Calculated results with some random noise added

With approximate HSE06 hybrid DFT, we obtain for Sc on Ga's site next to interstitial N in wurtzite GaN (space group P63mc) an association energy (positive means attraction) for (Sc_Ga–N_i)^{+} from Sc_Ga^{0} + N_i^{+} of 0.64 eV.
Calculations on a Be_B-As_B pair in cubic BAs (space group F-43m) with approximate HSE06 hybrid DFT yield an association energy (positive means attraction) for (As_B–Be_B)^{-} from As_B^{0} + Be_B^{-} of -0.2 eV.
With approximate HSE06 hybrid DFT, we obtain for a V_O-F_O pair in α-quartz GeO2 an association energy (positive means attraction) for (F_O–V_O)^{-} from F_O^{-} + V_O^{0} of 0.63 eV.
Calculations on a Zr_Hf-W_Hf pair in monoclinic HfO2 with approximate HSE06 hybrid DFT (remark: some electrons of W_Hf–Zr_Hf(-3) may be the host's own; some electrons of W_Hf(-3) may be the host's own) yield an association energy (positive means attraction) for Fermi energy at the conduction band edge of -0.06 eV.
With approximate HSE06 hybrid DFT, we obtain for a Si_B-Mg_B pair in cubic BN an association energy (positive means attraction) for (Mg_B–Si_B)^{+} from Mg_B^{0} + Si_B^{+} of 0.59 eV.
With approximate HSE06 hybrid DFT, we obtain for a H_i-Hf_In pair in bixbyite In2O3 (space group Ia-3) an association energy (positive means attraction) for neutral defects of -0.05 eV.
With approximate HSE06 hybrid DFT, we obtain for a N_i-N_C pair in 4H-SiC (space group P6_3mc) (remark: N_i can rearrange into a lower defect) an association energy (positive means attraction) for neutral defects of 2.59 eV.
With approximate HSE06 hybrid DFT, we obtain for B on C's site next to a vacancy of C in C (space group Fd-3m) (remark: B_C–v_C(-3) may not be converged) an association energy (positive means attraction) for (B_C–V_C)^{3-} from B_C^{-} + V_C^{2-} of -0.66 eV.
With approximate HSE06 hybrid DFT, we obtain for Mg on Zn's site next to Sn on In's site in InGaZnO4 (space group P2/m) (an ordered alloy) an association energy (positive means attraction) for Fermi energy at the valence band edge of -0.14 eV.
Calculations on a N_O-F_O pair in cassiterite (SnO2) with approximate HSE06 hybrid DFT yield an association energy (positive means attraction) for (F_O–N_O)^{0} from F_O^{+} + N_O^{-} of 1.64 eV.
With approximate HSE06 hybrid DFT, we obtain for a Si_Ga-Li_Ga pair in monoclinic Ga2O3 an association energy (positive means attraction) for (Li_Ga–Si_Ga)^{+} from Li_Ga^{0} + Si_Ga^{+} of 0.52 eV.
With approximate HSE06 hybrid DFT, we obtain for a Sn_In-S_As pair in CuAu-I ordered In0.5Ga0.5As (an ordered alloy) an association energy (positive means attraction) for (S_As–Sn_In)^{2+} from S_As^{+} + Sn_In^{+} of -0.85 eV.
Calculations on an O_i-Zr_Si pair in quartz (SiO2) (space group P3_221) with approximate HSE06 hybrid DFT yield an association energy (positive means attraction) for Fermi energy at the valence band edge of 1.52 eV.
With approximate HSE06 hybrid DFT, we obtain for an O_i-Sb_Si pair in zinc blende Si0.5Ge0.5 (an ordered alloy) an association energy (positive means attraction) for (Sb_Si–O_i)^{-} from Sb_Si^{+} + O_i^{0} + 2 e⁻ of 0.29 eV.
Calculations on a B_Si-B_Si pair in orthorhombic Si2N2O (space group Cmc2_1) with approximate HSE06 hybrid DFT yield an association energy (positive means attraction) for Fermi energy at mid-gap of -0.91 eV.
Calculations on a Se_Si-Al_Si pair in Si with approximate HSE06 hybrid DFT yield an association energy (positive means attraction) for Fermi energy at the conduction band edge of 1.05 eV.
Calculations on P on Si's site next to P on Si's site in HfSiO4 (space group I41/amd) with approximate HSE06 hybrid DFT (remark: some electrons of P_Si–P_Si(-6) may be the host's own; P_Si–P_Si(-6) may not be converged; the host may rearrange around P_Si–P_Si(-6); some electrons of P_Si(-3) may be the host's own) yield an association energy (positive means attraction) for (P_Si–P_Si)^{6-} from P_Si^{3-} + P_Si^{3-} of -0.58 eV.
Calculations on a H_i-V_O pair in tetragonal SrTiO3 (space group I4/mcm) with approximate HSE06 hybrid DFT (remark: sensitive to the host's soft mode; the perfect host can distort, which the reference lacks) yield an association energy (positive means attraction) for (V_O–H_i)^{3+} from V_O^{2+} + H_i^{+} of -0.05 eV.
With approximate HSE06 hybrid DFT, we obtain for a H_i-In_Ga pair in GaAs an association energy (positive means attraction) for (In_Ga–H_i)^{+} from In_Ga^{0} + H_i^{+} of -0.12 eV.
Calculations on a Na_Mg-B_Mg pair in MgO with approximate HSE06 hybrid DFT yield an association energy (positive means attraction) for (B_Mg–Na_Mg)^{0} from B_Mg^{+} + Na_Mg^{-} of 0.91 eV.
With approximate HSE06 hybrid DFT, we obtain for an O_i-H_i pair in monoclinic ordered Hf0.5Zr0.5O2 (space group Pc) (an ordered alloy) an association energy (positive means attraction) for neutral defects of 2.53 eV.
With approximate HSE06 hybrid DFT, we obtain for a P_Si-N_O pair in zircon-type ZrSiO4 an association energy (positive means attraction) for (N_O–P_Si)^{0} from N_O^{-} + P_Si^{+} of 0.54 eV.
Calculations on a H_i-F_i pair in fluorite CaF2 with approximate HSE06 hybrid DFT yield an association energy (positive means attraction) for neutral defects of 6.13 eV.
Calculations on a V_Zn-V_Se pair in ZnSe with approximate HSE06 hybrid DFT yield an association energy (positive means attraction) for (V_Se–V_Zn)^{2-} from V_Se^{0} + V_Zn^{2-} of 0.89 eV.